According to ML-r²SCAN, KNa₃Pa₄O₁₂ in P3̄ has a cohesive energy per atom of 6.46 eV/atom.
According to ML-r²SCAN, Sn₂ScO₄ in C2/c has a phonon free energy at 200 K of 45.2 meV/atom.
According to ML-r2SCAN+rVV10, barium orthogermanate (Ba₂GeO₄) in P2₁/m has a mass-specific isochoric heat capacity at 298 K of 0.344 J/(g K).
At the ML-r2SCAN+rVV10 level, Ca₂Sc₂CIr₂ in I4/mmm shows a CIELAB lightness of 72.0.